Estimates, from a fitted model

For each compound: ML-estimated band gap [electron volts]; ML-estimated volume per atom V₀ [Å³]
Na0.5GePb1.4Mn0.35S4, 1.9, 24.4
Ag1 Nb1 S5 Sn1, 1.3, 21.1
hexagonal Si0.9W0.1Se2 [P63/mmc, no. 194], 1.7, 27.3
Cu2GeSe1.33S1.67, 1.4, 19.91
Ta1.84Nb0.16PdS6, 0.8, 19.34
Ga1 Ge3 Li1 S8, 3.2, 22.6
Co2.88Ge0.12Ta2O8, 2.9, 11.08
Ni11 O26 V6, 2.4, 10.57
HgFeClTe2, 1.1, 27.4
BiLaN0.15O0.85S2, 1.0, 22.7
Lu1 Nd1 O3, 5.4, 14.19
SrZnO4.4N0.6H6, 4.6, 10.09
Ba3Ho2Ge0.05P3.95S16, 3.3, 24.7
Zn2SbP3, 1.4, 21.8
Cs2S0.9Se0.1, 3.1, 41.1
hexagonal Ge2.4Si0.6N4 [P63, no. 173], 3.7, 11.56